EuRu$_2$Al$_2$N (space group I4/mmm), neutral N vacancy defect (Vac$_{N}$), N-rich limit by ML-DFT (r2SCAN) => formation energy 2.3 eV
Sc$_2$TiV$_3$C$_6$ (space group Imm2), neutral C vacancy defect (Va$_{C}$), C-rich limit by ML-DFT (r2SCAN) => formation energy 0.0 eV
Ca$_2$Pt$_3$Sb$_5$ (space group Ibam), neutral Pt vacancy defect (Vac$_{Pt}$), Pt-rich limit by ML-DFT (r2SCAN) => formation energy 1.2 eV
SbNiSi (space group Pnma), neutral Si vacancy defect (Vac$_{Si}$), Si-rich limit by ML-DFT (r2SCAN) => formation energy 0.6 eV
Cs$_2$AgCl$_3$ (space group Pnma), neutral Cl vacancy defect (Vac$_{Cl}$), Cl-rich limit by ML-r2SCAN+rVV10 => formation energy 3.7 eV
YO (space group P$\bar{6}$2m), neutral O vacancy defect (Vac$_{O}$), O-rich limit by ML-DFT (r2SCAN) => formation energy 6.7 eV
Sr2PbTiO6 (space group P21/c), neutral O vacancy, O-rich by ML-DFT (r2SCAN) => formation energy 2.3 eV
Ga$_2$SiBi$_2$AsSe$_7$ (space group P$\bar{1}$), neutral As vacancy defect (Vac$_{As}$), As-rich limit by ML-r2SCAN+rVV10 => formation energy 1.4 eV
BeGd$_4$O$_7$ (space group P$\bar{1}$), neutral Gd vacancy defect (Vac$_{Gd}$), Gd-rich limit by ML-DFT (r2SCAN) => formation energy 11.7 eV
Na$_5$YMo$_4$O$_{16}$ (space group I4$_1$/a), neutral O vacancy defect (Vac$_{O}$), O-rich limit by ML-DFT (r2SCAN) => formation energy 5.0 eV
RhCuGa$_2$ (space group Cmme), neutral Cu vacancy defect (Vac$_{Cu}$), Cu-rich limit by ML-DFT (r2SCAN) => formation energy 0.3 eV
CaPdAl$_5$ (space group P4/mmm), neutral Al vacancy defect (Vac$_{Al}$), Al-rich limit by ML-DFT (r2SCAN) => formation energy 1.1 eV